Estimated by a model fitted to DFT

ML-predicted HSE06 gives a nearest-neighbor pair of an O interstitial and an extra, interstitial K atom in α-quartz SiO2 [P3221] a binding energy (positive if they attract) (K_i(+1) + O_i(+1) → K_i–O_i(+2)) of -0.76 eV.
ML-estimated HSE06 gives a zirconium vacancy beside yttrium substituting for zirconium in monoclinic ZrO2 a defect-pair binding energy for Y_Zr(-1) + v_Zr(0) → Y_Zr–v_Zr(-1) of 0.34 eV.
surrogate HSE06 predicts that Fe substituting for Al next to a Cu interstitial in α-Al2O3 has a binding energy (positive if they attract) (Fe_Al(+1) + Cu_i(+2) → Fe_Al–Cu_i(+3)) of -0.15 eV.
ML-estimated HSE06 gives W on Y's site next to Zn on Y's site in bixbyite Y2O3 a binding energy (positive if they attract) (between neutral defects) of 4.02 eV.
ML-predicted HSE06 predicts that one Sc atom in place of a host Mo atom immediately neighbouring W substituting for Mo in bulk 2H-MoS2 has a binding energy (positive if they attract) (Sc_Mo(-1) + W_Mo(0) → Sc_Mo–W_Mo(-1)) of -0.07 eV.
ML-estimated HSE06 predicts that substitutional Zr on the Mg site directly beside a single Mg vacancy in MgO [Fm-3m] has a binding energy (positive if they attract) (Zr_Mg(+1) + v_Mg(-2) → Zr_Mg–v_Mg(-1)) of 1.15 eV.
estimated HSE06 predicts that a nearest-neighbor pair of an O_N substitution and boron in place of one silicon atom in Si2N2O [Cmc21] has a binding energy at E_F = the conduction band's bottom of -1.35 eV.
surrogate HSE06 predicts that lanthanum in place of one boron atom paired with a F_i interstitial in cubic BN has a binding energy (attraction positive) for La_B(+1) + F_i(+1) → La_B–F_i(+2) of 1.28 eV.